Neural-network predictions.

When Co0.69Se0.31 glass is calculated with ML-r2SCAN (remark: a learned potential made the glass; the modulus is about 15% above a fully relaxed glass's), the Young's modulus is 76 GPa. We ran ML-r2SCAN on IrHf2V8 (space group C2/m) and found that its Drude plasma energy ħΩ_p is 2.86 eV. When the hexagonal NbN(10-10)/KErS2(0001) interface is calculated with ML-r2SCAN+rVV10 with HSE06 band edges (remark: this method failed a lab check; 4f levels left out), the n-type Schottky barrier is 3.06 eV. We ran ML-r2SCAN+rVV10 with HSE06 band edges on the PrH2(111)/BaCu2O2(100) interface (remark: this method failed a lab check; 4f levels left out) and found that its n-type Schottky barrier is 0.27 eV. When ZnS0.25Te0.75/InAs on CdS0.6875Se0.3125(001) is calculated with ML-HSE06 with spin–orbit coupling (remark: this method failed a lab check), the conduction band lineup (second layer measured from the first layer) is -1.20 eV. We ran ML-r2SCAN+rVV10 on a film of FePd(101) on Sr2SnS4(100), lattice match 2 (remark: this method failed a lab check) and found that its W_sep is 1.21 J m-2. When the SiGe (56.25% Ge)/SiGe (3.125% Ge) heterojunction, coherently strained to (001)-oriented Ge is calculated with ML-HSE06 with spin–orbit coupling (remark: this method failed a lab check), the valence band lineup (first layer measured from the second layer) is 0.25 eV. We ran ML-r2SCAN on Ta5Ru6Sn (space group P2/m) and found that its predicted E_gap is 0.00 eV. We ran ML-r2SCAN on PdLaSr2Ba (space group P4/mmm) and found that its Drude plasma energy ħΩ_p is 2.23 eV. When Zn_{i} diffusion in ZnBa2TeO6 (space group Fm-3m) (ion charge: 2, path: the easiest) is calculated with ML-r2SCAN on a learned potential's paths, the E_mig is 0.70 eV. When the hydrogen interstitial in W2CuBiO8 (space group P-1) is calculated with ML-r2SCAN with HSE06 band edges (remark: further charges may be stable), the (0/-) thermodynamic transition level above the valence band edge is 2.04 eV. When Ca2SiS4 (calcium thiosilicate) (space group Ama2) is calculated with ML-HSE06 with spin-orbit coupling where it matters, the average electron effective mass is 0.69 m0.